Surrogate-model predictions

estimated r2SCAN+rVV10 run on Pm-3m ScPt(110) on P6422 TaSi2(10-10) finished: work of separation = 3.17 J m-2
estimated r2SCAN+rVV10 run on P63mc ZnS(0001)A on Fm-3m BaF2(111) finished: work of separation = 0.6 J m-2